Task: estimate the ML-r2SCAN+rVV10 result for the Bi(0001)/Al-terminated Ti₂AlN(0001) interface (remark: this method failed a lab check).
Answer: interface separation energy 0.79 J m⁻²

Q: What does ML-PBEsol give for the (010) surface of Ca3RhZn3 (C2/m)?
A: The work function φ is 3.08 eV.

Task: estimate the ML-r²SCAN result for Au₂₈Mn₇Sc₅Tl₆ (I4/m, No. 87).
Answer: electrical resistivity at 300 K 38.9 μΩ·cm

Task: estimate the ML-r²SCAN result for HfGe₂ in contact with AlGaSb₂(110).
Answer: interfacial energy 0.79 J m⁻²

Task: estimate the ML-r2SCAN with HSE06 band edges result for TaRh3 on 4H-SiC(0001) (remark: this method failed a lab check).
Answer: Schottky barrier Φ_n 1.72 eV

Task: estimate the ML-r²SCAN result for Al₈La₂Pt (P4/mmm, No. 123).
Answer: rigidity modulus 61 GPa

Task: estimate the ML-r²SCAN result for AmCaMgNbO₆ (Pc, No. 7) (remark: without LO-TO splitting).
Answer: highest phonon wavenumber at q = 0 (without LO–TO splitting) 751 cm^-1

Q: What does ML-r²SCAN give for AgMn on amorphous ZrO2 (remark: a learned potential made the glass; this method failed a lab check)?
A: The eWF is 3.99 eV.

Q: What does ML-r2SCAN with HSE06 band edges give for YPt2 on ZnO(0001) (remark: this method failed a lab check)?
A: The Schottky barrier Φ_n is -0.43 eV.

Task: estimate the ML-r2SCAN+rVV10 result for Cl₂₀Cs₂Gd₃K₆Nd (P2₁/c, No. 14).
Answer: conduction-band effective mass 48 m₀

Q: What does ML-r²SCAN give for Sr2NiAlN3 (P-1)?
A: The predicted energy band gap is 0.72 eV.

Q: What does ML-r²SCAN give for the AuTi/a-ZrO₂ interface, interfacial oxygen 2 nm⁻² (remark: a learned potential made the glass)?
A: The unrelaxed W_sep is 3.51 J m⁻².

Q: What does ML-r²SCAN give for GeNa₄SnZn₂ (Amm2, No. 38)?
A: The formation energy per atom is -0.21 eV per atom.

Task: estimate the ML-LDA result for the (011̄1) surface plane of Ge₂Ni₉Si (P3̄m1, No. 164).
Answer: E_surf 2.32 J m⁻²

Task: estimate the ML-r²SCAN result for AlCa₂Ge₃Pt₄ (P4̄m2, No. 115).
Answer: ħω_p 4.68 eV

Q: What does ML-r²SCAN give for the rhodium–manganese anti-site defect pair in B₆MnRh₆ (P6/mmm, No. 191) (charge: 0)?
A: The site-exchange energy for two neighboring atoms is 1.22 eV.